{"formula": "Sr₀.₂₂As₀.₂₂Se₀.₅₆ glass", "xc": "ML-r2SCAN+rVV10", "remark": "a learned potential made the glass", "density [g/cm³]": 4.60}